Surrogate-model predictions

4H-SiC, nearest-neighbor pair of an O atom at an interstitial site and Ta at a C site / ML-predicted HSE06 / equilibrium binding energy at the conduction band's bottom 1.51 eV